Estimated by a model fitted to DFT

Calculations on Bi on C's site next to a vacancy of Si in 3C-SiC (F-43m) with ML-estimated DFT-HSE06 yield a binding energy (positive if they attract) (between neutral defects) of 5.3 eV. With ML-estimated DFT-HSE06, we obtain for the barium–beryllium complex ($\mathrm{Ba_{Hf}}$–$\mathrm{Be_{Hf}}$) in monoclinic HfO$_{2}$ a binding energy (positive if they attract) (Ba_Hf(0) + Be_Hf(0) → Ba_Hf–Be_Hf(0)) of 2.59 eV.